Properties predicted by machine learning for known or invented materials (not first-principles results):

We ran ML-r²SCAN on PtFeSc2C (Pma2, orthorhombic) and found that its bulk resistivity at room temperature is 30.7 uOhm cm.
We ran ML-r²SCAN on Ho3AlC3 (Pmma) and found that its bulk resistivity at room temperature is 36.3 uOhm cm.
When Nb5In3 (I4/mcm) is calculated with ML-r²SCAN, the bulk resistivity at room temperature is 86 uOhm cm.
We ran ML-GGA-PBEsol on SnTi (Pnma, orthorhombic) and found that its bulk resistivity at room temperature is 62 uOhm cm.
When Pt4SrSi12 (Pmm2, orthorhombic) is calculated with ML-PBEsol with spin–orbit coupling, the bulk resistivity at room temperature is 60 uOhm cm.
When Sn16CdCe9Li2 (Imma, orthorhombic) is calculated with ML-r²SCAN, the bulk resistivity at room temperature is 106 uOhm cm.
When Ir2Ni2In3Mg2Ca2 (Pmc21, orthorhombic) is calculated with ML-r²SCAN, the bulk resistivity at room temperature is 29.6 uOhm cm.
We ran ML-PBEsol with spin–orbit coupling on ThNiCa (P-62m) and found that its bulk resistivity at room temperature is 81 uOhm cm.
We ran ML-GGA-PBEsol on Co8C (Fm-3m, cubic) and found that its bulk resistivity at room temperature is 28.6 uOhm cm.
When NiTm2Si3 (P6/mmm, hexagonal) is calculated with ML-PBEsol with spin–orbit coupling, the bulk resistivity at room temperature is 26.2 uOhm cm.
We ran ML-PBEsol with spin–orbit coupling on Ni2PTe2 (P63/mmc) and found that its bulk resistivity at room temperature is 26.1 uOhm cm.
We ran ML-r²SCAN on Y2NiSn5Pd3W3 (P-3m1) and found that its bulk resistivity at room temperature is 51 uOhm cm.